Approximate values from a learned model for materials that may not exist.

According to ML-HSE06, the (100) surface of CaCuSeF in P4/nmm (from the bulk band edges) has an ionization energy of 4.29 eV. At the ML-r2SCAN level, the (110) surface of Be31CoO32 in Fmm2 (from the bulk band edges) shows an ionization energy of 5.77 eV. According to ML-HSE06, the (41-50) surface of Ga8Se9Te3 in P-6 (from the bulk band edges) has an ionization energy of 5.97 eV. According to ML-r2SCAN, the (102) surface of lanthanum tin sulfide (La2Sn3S7) in P21/m (from the bulk band edges) has an ionization energy of 4.92 eV. At the ML-r2SCAN level, the (021) surface of ScSi2O6 in C2/c (from the bulk band edges) shows an ionization energy of 8.17 eV. At the ML-r2SCAN+U level, the (10-2) surface of LiCoPO4 in Cc (from the bulk band edges) shows an ionization energy of 6.80 eV. According to ML-r2SCAN, the (111) surface of GeSnO3 in P4mm (from the bulk band edges) has an ionization energy of 5.28 eV. At the ML-r2SCAN+rVV10 level, the (100) surface of DyInI3Br in P-1 (from the bulk band edges) (remark: 4f levels left out) shows an ionization energy of 5.87 eV. According to ML-HSE06, the (10-11) surface of thallium vanadium oxide (Tl3VO4) in P63 (from the bulk band edges) has an ionization energy of 5.81 eV. At the ML-HSE06 level, the (001) surface of silver magnesium oxide (Ag2MgO2) in C2/c (from the bulk band edges) shows an ionization energy of 5.42 eV. According to ML-r2SCAN, the (110) surface of aluminum tin oxide (Al2SnO5) in Cmcm (from the bulk band edges) has an ionization energy of 7.18 eV. According to ML-r2SCAN, the (011) surface of aluminum niobium oxide (AlNbO4) in Cmcm (from the bulk band edges) has an ionization energy of 8.21 eV. According to ML-r2SCAN, the (100) surface of strontium chromium oxide (SrCrO4) in Pnma (from the bulk band edges) has an ionization energy of 6.73 eV. According to ML-HSE06, the (111) surface of rubidium copper indium chloride (Rb2CuInCl6) in Fm-3m (from the bulk band edges) has an ionization energy of 5.60 eV. At the ML-r2SCAN level, the (001) surface of silver cadmium indium sulfide (AgCd2InS4) in I-42m (from the bulk band edges) shows an ionization energy of 5.61 eV. According to ML-r2SCAN+U, the (11-20) surface of Ca2Mo3O8 in P63mc (from the bulk band edges) has an ionization energy of 5.15 eV. According to ML-r2SCAN, the (10-1) surface of ytterbium bismuth rhodium oxide (Yb3Bi2Rh3O12) in P21/c (from the bulk band edges) has an ionization energy of 4.42 eV. According to ML-r2SCAN+rVV10, the (102) surface of magnesium mercury zinc selenide (Mg2HgZnSe4) in I-42m (from the bulk band edges) has an ionization energy of 6.16 eV. At the ML-r2SCAN level, the (010) surface of strontium neodymium niobium oxide (Sr2NdNbO6) in P21/c (from the bulk band edges) (remark: 4f levels left out) shows an ionization energy of 6.05 eV. At the ML-r2SCAN level, the (010) surface of BiSb3Te3S3 in Cm (from the bulk band edges) shows an ionization energy of 4.99 eV. At the ML-HSE06 level, the (01-1) surface of CuC2NH2Br in P-1 (from the bulk band edges) shows an ionization energy of 5.56 eV. According to ML-r2SCAN+U, the (201) surface of Y4Al2Fe3Mo3O18 in C2 (from the bulk band edges) has an ionization energy of 4.76 eV. At the ML-HSE06 level, the (111) surface of sodium calcium neptunium telluride (Na2CaNpTe4) in Pca21 (from the bulk band edges) shows an ionization energy of 5.01 eV. At the ML-HSE06 level, the (110) surface of YIn2SbO7 in Imma (from the bulk band edges) shows an ionization energy of 7.31 eV. At the ML-HSE06 level, the (100) surface of strontium vanadium oxide (Sr3VO6) in Cmc21 (from the bulk band edges) shows an ionization energy of 4.69 eV. At the ML-r2SCAN level, the (1-10) surface of Na3MgHP2O8 in P-1 (from the bulk band edges) shows an ionization energy of 6.11 eV. According to ML-r2SCAN, the (010) surface of ScSbO4 in Pnc2 (from the bulk band edges) has an ionization energy of 8.43 eV. At the ML-HSE06 level, the (001) surface of ordered Zr0.5Hf0.5O2 in I41/a (from the bulk band edges) shows an ionization energy of 8.95 eV. According to ML-HSE06, the (001) surface of strontium indium iridium oxide (Sr2InIrO6) in C2/m (from the bulk band edges) has an ionization energy of 4.78 eV. At the ML-HSE06 level, the (210) surface of MgSe in F-43m (from the bulk band edges) shows an ionization energy of 6.89 eV. According to ML-r2SCAN+rVV10, the (001) surface of barium strontium hafnium selenide (BaSrHfSe4) in P21/m (from the bulk band edges) has an ionization energy of 3.96 eV. According to ML-r2SCAN+rVV10, the (11-20) surface of LiScSeS in P3m1 (from the bulk band edges) has an ionization energy of 5.70 eV.